Neural-network predictions for known or invented materials:

monoclinic Ag2NiMnF6 [P2_1/c, #14] by ML-HSE06, on the structure from r2SCAN+U → electronic permittivity 2.8
monoclinic InSbSe [Pm, #6] by ML-r2SCAN and r2SCAN+rVV10 → electronic permittivity 8
NiPtS2Cl2 [P-3m1] by ML-hybrid DFT (HSE06) → predicted band gap 2.2 eV
orthorhombic Sr4CuO5 [Immm, #71], V_Sr, under the most favorable growth conditions for the defect by ML-r2SCAN with HSE06 band edges (remark: further charges may be stable) → formation energy with Fermi level in mid gap 1.4 eV
FrCuCoF6 [C2/c], (11-1) surface by ML-DFT (r2SCAN) → ionization energy 6.1 eV
cubic Sn2Cr3IrSe8(100) [P4_332, #212] by ML-DFT (r2SCAN) → work function 4.9 eV
Mo2Rh3B5 [Imm2], (100) surface by ML-DFT (r2SCAN) → work function 4.8 eV
CaIrSn2 [Cmcm], neutral Ca vacancy, Ca-rich by ML-DFT (r2SCAN) → formation energy 2.6 eV
CaMg2Sb2 (0001)/BAs (110) junction by ML-r2SCAN+rVV10 (remark: this method failed a lab check) → work of separation 0.6 J/m²
trigonal LaNiSbO6 [P-31c, #163] by ML-r2SCAN+U → predicted band gap 2.0 eV
rhombohedral ordered Mg0.5Zn0.5SeO3 [R-3, #148] by ML-DFT (r2SCAN) → predicted band gap 4.4 eV
tetragonal FeRh4Zn2Ge [P4/mmm, #123] by ML-DFT (r2SCAN) → plasma frequency 4.2 eV